crystal & space group & system & method & remark & result \\
\hline
orthorhombic AgSeTl (010) & No. 51 & - & ML-DFT (r2SCAN) & - & E$_{vac}$ − E$_{VBM}$ 4.26 eV \\
amorphous Nb48Si33Ga19 oxide & - & - & ML-DFT (r2SCAN) & a learned potential made the glass & static dielectric constant ε$_0$ 10.6 \\
Ag7Al & Fm-3m & (211) surface & ML-RPBE & - & H adsorption energy (RPBE) 0.13 eV \\
Ti7Zn3Ni3B6Pd & P1 & - & ML-DFT (r2SCAN) & - & ΔH$_f$ -0.68 eV per atom \\
film of Rh(001) on Mo$_2$C(110) (ζ-Fe2N type) & - & - & ML-r²SCAN+rVV10 & this method failed a lab check & work of separation W$_{sep}$ 4.96 J/m^2 \\
tetragonal NTeY$_2$ & No. 129 & - & ML-DFT (r2SCAN) & - & shear modulus G 40.3 GPa \\
NaPb2PSe4 & P2/m & - & ML-r²SCAN+rVV10 & - & hole effective mass m$_h$* 0.33 m0 \\
Ba5Bi6O18 & C2/m & - & ML-DFT (r2SCAN) & - & shear modulus G 63 GPa \\
monoclinic AcCe$_5$N$_6$ (001) & No. 12 & - & an ML model of the study of adsorption in HSE06 (starting from r²SCAN+rVV10's structures) & - & adsorption energy E$_{ads}$ of CO calculated with the HSE06 hybrid functional -1.56 eV \\
cubic Ba$_2$S$_6$TaY & No. 225 & - & ML-hybrid DFT (HSE06) & - & estimated bandgap 1.25 eV \\
crystalline V$_3$WN$_4$/a-ZrO$_2$ gate stack & - & - & ML-DFT (r2SCAN) & a learned potential made the glass & work of adhesion W$_{ad}$ for rigid separation 2.13 J/m^2 \\
AgBe2GaTe4 & I-42m & - & ML-r²SCAN+rVV10 & - & isotopically pure average lattice thermal conductivity at 300 K (r2SCAN, BTE) 7.1 W/m·K \\
CsAgF5 & P6/m & - & ML-DFT (r2SCAN) & - & ε$_{inf}$ 4.26 \\
orthorhombic O$_4$RhV & No. 18 & rhodium–vanadium anti-site defect pair, charge: 0 & ML-r²SCAN+U & - & swap energy ΔE$_{swap}$ for two nearby atoms 0.57 eV \\
tetragonal Ca$_6$Cu$_2$Se$_7$Te (001) & No. 139 & - & ML-RPBE & - & RPBE-calculated adsorption energy E$_{ads}$ for COOH 0.08 eV \\
monoclinic N$_{10}$NiSi$_7$ & No. 7 & Si$_\text{i}$ & ML-DD-RSH-CAM & further charges may be stable & trap level E$_t$ − E$_v$ (+/0) 3.36 eV \\